# Machine-learning estimates (not first-principles results)

| Crystal | Symmetry | Theory | Work function [eV] |
|---|---|---|---|
| (111) Mo1 Zn3 Zr4 surface | P4/mmm, #123 | ML-r²SCAN | 3.77 |